Estimates, from a fitted model

Columns: ML-estimated phonon thermal conductivity [W/m·K]; ML-estimated heat of formation [eV/atom]; ML-estimated modulus of rigidity [GPa]; ML-estimated volume modulus [GPa]
ZnPAu: 2.65 -0.21 34.4 94
Ca$_{0.0736}$Ba$_{0.8464}$Fe$_4$Sb$_{12.04}$: 1.83 -0.21 53 89
orthorhombic Cu$_2$Ga$_{0.2}$Ge$_{0.8}$Se$_3$ (Imm2, #44): 2.12 -0.33 23.0 52
Ga6As5Sb: 17.2 -0.37 43.4 70
InMoPd2 (Fm-3m): 3.45 -0.25 54 169
orthorhombic Ba$_3$GaSb$_3$ (Cmce, #64): 0.81 -1.03 18.0 30.8
Sr$_2$GeSe$_5$: 0.71 -1.33 18.8 37.1
tetragonal BiCuSe$_2$ (I-42d, #122): 1.14 -0.30 18.9 50.1
ScAuIn: 4.60 -0.73 44.6 104
Sr$_{0.846}$Ca$_{0.094}$Fe$_4$Sb$_{12.08}$: 1.63 -0.19 51 88
Cu$_2$Ga$_{0.19}$Ge$_{0.81}$Se$_3$: 2.11 -0.33 23.1 52
Cu$_2$GeO$_4$Zn: 2.84 -1.33 28.7 100
Zn$_{0.06}$InAg$_{0.94}$Se$_2$: 0.450 -0.47 13.9 45.5
PbBi$_4$Se$_7$: 1.14 -0.33 20.8 44.8
ScAgSe2 (R3m): 0.80 -1.25 22.4 60
SnNi3Ge2 (P6/mmm): 4.18 -0.31 57 137
Li4Y2Te3Se2: 1.72 -1.53 22.7 35.9
Pb$_{0.93}$Ge$_{0.07}$S: 1.09 -0.49 26.2 48.3
Eu$_2$CdSb$_2$: 0.55 -0.97 24.5 41.1
monoclinic AgIr(PO$_4$)$_2$ (C2/m, #12): 3.47 -1.63 32.7 75
GaP$_{0.22}$Sb$_{0.78}$: 12.5 -0.27 37.1 64
SnTe$_3$Bi: 0.58 -0.23 16.4 35.4
GeEu3SbSe7: 0.63 -1.35 20.5 42.6
orthorhombic MgAgP (Pnma, #62): 1.67 -0.41 38.8 76